Ba3(BO3)As [P63/mmc], Ge on B's site | ML-HSE (remark: further charges may be stable) | E(0/-1) - E_VBM: 0.94 eV
monoclinic RaAs2O6(110) slab [C2/c, monoclinic] | an ML model of the study of adsorption in HSE06+D4 (starting from r2SCAN's structures) | HSE06+D4 adsorption energy of hydrogen: 0.53 eV